Machine-learning estimates, not calculations

crystal & symmetry & system & method & result \\
\hline
CdTe & F-43m & interstitial fluorine diffusion, zinc-blende, charge -1 & ML-estimated r2SCAN & rate-limiting migration barrier 0.92 eV \\
TiC & - & Cr_C–V_C complex, rock-salt & ML-predicted r2SCAN & migration energy 4.95 eV \\
Si & Fd-3m & diffusing C interstitials in charge state -1, diamond-cubic & estimated HSE06 & migration barrier 0.69 eV \\
InP & - & interstitially diffusing N in charge state -3, zinc-blende & ML-predicted HSE06 & migration energy 1.66 eV \\
YOF & R-3m & interstitial selenium diffusion, rhombohedral, charge +6 & ML-estimated HSE06 & kinetic barrier to long-range diffusion 2.74 eV \\
Al2O3 & R-3c & interstitially diffusing Zn, q = 0, corundum & ML-predicted r2SCAN & migration barrier 1.47 eV \\
ZnS & F-43m & migration of interstitial gallium, zinc-blende, charge -1 & estimated r2SCAN & migration barrier 0.99 eV \\
SiC & - & +3 state of diffusing Re interstitials, 3C & ML-predicted r2SCAN & migration energy 2.49 eV \\
zinc-blende AlAs & - & +1 state of Au atom at an interstitial site & estimated r2SCAN & diffusion barrier 0.43 eV \\
AlN & P63mc & Ru(i)(0), wurtzite & ML-predicted r2SCAN & energy barrier for diffusion (excluding formation) 1.49 eV \\
rutile GeO$_{2}$ & - & diffusion of interstitial vanadium, q = +2 & ML-HSE06 & migration barrier 1.33 eV \\
TiO2 & - & interstitial H atoms [-1], anatase & estimated HSE06 & migration barrier 0.71 eV \\
ZrO2 & - & Ti atom at an interstitial site with charge +2, tetragonal & ML-estimated r2SCAN & migration barrier 2.12 eV \\
La2O3 & P-3m1 & Ag migration by the interstitial mechanism, hexagonal, charge +2 & surrogate r2SCAN & activation energy for migration 1.41 eV \\
ZnO & - & +1 state of Re on interstitial sites, wurtzite & ML-predicted r2SCAN & hopping barrier for long-range diffusion 1.38 eV \\
BN & - & Br_N-V_N pair, q = +3, zinc-blende & ML-estimated HSE06 & migration barrier 6.34 eV \\
GaP & F-43m & -2 state of O_int, zinc-blende & ML-predicted r2SCAN & rate-limiting migration barrier 1.78 eV \\
InGaZnO4 & P2/m & migration of interstitial Ta, ordered crystalline, charge +4 & surrogate r2SCAN & migration barrier 1.37 eV \\
Nb & Im-3m & interstitial N atoms, bcc & ML-predicted r2SCAN & migration barrier 1.27 eV \\
ZnTe & F-43m & As interstitial, q = 0, zinc-blende & estimated HSE06 & migration energy 0.45 eV \\
LiTaO3 & - & Br interstitial, q = +3, rhombohedral & ML-HSE06 & rate-limiting migration barrier 1.86 eV \\
MgO & Fm-3m & C_int [+2], rock-salt & surrogate r2SCAN & hopping barrier for long-range diffusion 2.36 eV \\
Cu2O & - & mobile interstitial Si carrying total charge 0, cuprite & ML-r2SCAN & long-range migration barrier 0.61 eV \\
WSe2 & P63/mmc & Br(i) carrying total charge -1, bulk 2H & surrogate r2SCAN & long-range migration barrier 1.23 eV \\